# Machine-learning estimates for real and hypothetical materials

* Ba2AcNbO6 [C2/m]: ML-r2SCAN electronic permittivity 4.38
* ZnCoCu4Ge2Se8 [C2/m], interstitial H: an ML model of the study of a defect (r2SCAN, against HSE06's band edges) (remark: further charges may be stable) defect's formation energy in mid-gap, under the growth that favours it 1.62 eV
* La4(Te4O10)(SO4)4 [P-1]: ML-r2SCAN shear modulus 20.8 GPa
* Ca2GaSnN [P4/mmm]: ML-HSE06 predicted band gap 0.00 eV
* MgSiN2(100)–Al(001) interface: ML-r2SCAN+rVV10 with HSE06 band edges electron barrier 2.67 eV
* Ge21Si53Sb20S6 glass: ML-r2SCAN+D3 (remark: a learned potential made the glass) predicted gap without tail states 1.39 eV
* hexagonal Tl(0001) grown on cubic PrMg2(110): ML-r2SCAN+rVV10 (remark: this method failed a lab check) work of separation 1.59 J/m²
* Ti3Cu4 contact to 4H-SiC(000-1): ML-r2SCAN with HSE06 band edges (remark: this method failed a lab check) electron barrier 1.13 eV
* Sc4GeAs2S [P2/m], (110) slab: an ML model of the study of adsorption in HSE06 (starting from r2SCAN's structures) adsorption energy of H by HSE06 -0.05 eV
* YGe on BP(001): ML-r2SCAN interface energy 0.50 J/m²
* PdCoGaIn [Pmmm]: ML-r2SCAN predicted band gap 0.00 eV
* CaTi electrode on a-HfO2: ML-r2SCAN (remark: a learned potential made the glass; this method failed a lab check) effective work function 3.27 eV